formula; symmetry; method; highest polar longitudinal frequency [cm-1]
Cd2TeSe; R3m; ML-r²SCAN+rVV10 and r²SCAN; 191
Ba5Bi2Te2S6; P-3m1; ML-r²SCAN and r²SCAN+rVV10; 285
K10Rb3BeSb3As2; Fm-3m; ML-r²SCAN and r²SCAN+rVV10; 527
BaCaSn₂F₈; P1̄; ML-r²SCAN+U and HSE06; 474
La₂GeSe; I4̄2d; ML-r²SCAN and r²SCAN+rVV10; 197
AlVP₂O₉; R3̄m; ML-r2SCAN; 1240
Ba₂MnAs₂; Cc; ML-r²SCAN and r²SCAN+rVV10; 221
Gd₄MgCuRu₂O₁₂; Cm; ML-PBEsol+U; 705